Estimated by a model fitted to DFT

crystal; symmetry; case; theory; remark; result
C; Fd-3m; vacancy of C next to interstitial Fe; ML-DFT-HSE06; -; binding energy (positive if they attract) (v_C(0) + Fe_i(+1) → v_C–Fe_i(+1)) 5.88 eV
ZrSiO4; I41/amd; La on Si's site next to Se on O's site; ML-predicted DFT-HSE06; shallow levels aren't counted; transition level above valence band (+3/+2) 1.04 eV
SiC; F-43m; Mg migration by the vacancy mechanism, 3C, on C's site, paired with a vacancy of C, charge +2; ML-estimated DFT-HSE06; -; migration barrier 5.09 eV
HfZrO4; Pc; Br on O's site next to Y on Zr's site, an ordered alloy; ML-DFT-HSE06; -; binding energy (positive if they attract) (between neutral defects) 4.85 eV